Neural-network predictions for materials that may not exist

formula	space group	system	method	remark	result
Pb(001) on SnO2(100) (rutile structure)	-	-	ML-r2SCAN+rVV10	this method failed a lab check	reversible work per unit area to separate the interface into two free surfaces 0.67 J/m2
Mg3Cr2O9	Cmcm	oxygen diffusion via vacancies, ion charge: -2, path: the easiest	ML-HSE06 on a learned potential's paths	-	migration energy 0.85 eV
Pna21 BiInO3(010) on I-42d AgGaTe2(101)	-	-	ML-r2SCAN+rVV10 with HSE06 band edges	-	band offset VBM(film) − VBM(substrate) -1.98 eV
WIr3 on ZnTe(110)	-	-	ML-r2SCAN with HSE06 band edges	this method failed a lab check	electron Schottky barrier 1.03 eV
LaAuO2(10-11) slab	P63/mmc	from the bulk band edges	ML-r2SCAN+U	-	IP 4.04 eV
LaBi2O6	P-31m	lanthanum diffusing interstitially, ion charge: 2, path: the easiest	ML-r2SCAN on a learned potential's paths	-	migration energy 1.69 eV
a-Zr0.9Mg0.1O1.9 gate dielectric on 1L-MoTe2	-	-	ML-r2SCAN with hybrid band edges	a learned potential made the glass; this method failed a lab check	conduction band offset (insulator relative to the semiconductor) 1.52 eV
amorphous In51La49 oxide	-	-	ML-r2SCAN meta-GGA	a learned potential made the glass	zero-frequency dielectric constant 20.7
Ag2CuO4	I41/a	N on O's site	ML-r2SCAN with HSE06 band edges	further charges may be stable	E(+1/0) - E_VBM 0.70 eV
Cu2ZnSnSeS3	P1	aluminum-for-tin substitution (AlSn)	ML-HSE06 hybrid DFT	further charges may be stable	acceptor ionization energy (0/-1) 0.05 eV
amorphous As48Te44Se8	-	-	an ML model of a learned potential	-	ρ 5.18 g/cm3
Sr2K2SeSF2	P4mm	K migration by the vacancy mechanism, charge: 1, path: the easiest	ML-HSE06 on a learned potential's paths	-	migration energy 0.49 eV
CsLaBe2Cl8	P-1	-	ML-HSE06 hybrid DFT	-	predicted band gap 5.91 eV
face-centered cubic Pd(100)/BeY2O4(010) [Pnma] contact	-	-	ML-r2SCAN+rVV10 with HSE06 band edges	this method failed a lab check	electron Schottky barrier 3.23 eV
Ba2Ca3Ge3B6O20	P21	-	ML-r2SCAN meta-GGA	-	electronic contribution to the dielectric constant from r2SCAN 2.97
Zn2SnGeN4	Pmn21	temp. 300 K	ML-r2SCAN meta-GGA	-	isotope-pure lattice thermal conductivity (LTC) 51 W/(m K)
MnCu5Ga4	P4/mmm	-	ML-r2SCAN meta-GGA	-	K_0 123 GPa
AlV2Cu4Ge(001) slab	Immm	-	ML-r2SCAN meta-GGA	-	energy of hydrogen adsorption with the regularized-restored SCAN (r²SCAN) functional -0.35 eV
a-Hf0.82La0.11Sr0.07O0.786N0.726	-	-	ML-r2SCAN meta-GGA	a learned potential made the glass	zero-frequency dielectric constant 23.3
ZrNi2Si2/GaSb(110) stack	-	-	ML-r2SCAN with HSE06 band edges	this method failed a lab check	electron Schottky barrier 0.34 eV
crystalline Hf3VC4 on amorphous Al2O3	-	-	ML-r2SCAN meta-GGA	a learned potential made the glass	unrelaxed work of adhesion 1.43 J/m2
Zr3GeO8	P-1	nitrogen-for-oxygen substitution (NO), under the most favorable growth conditions for the defect	ML-r2SCAN with HSE06 band edges	further charges may be stable	formation energy with the Fermi level at midgap 2.31 eV
CaMgV2O7	P2/c	-	ML-r2SCAN meta-GGA	-	K_0 77 GPa
CaSb2Ir2Rh2(100) slab	P42/mnm	-	ML-r2SCAN meta-GGA	-	WF 3.90 eV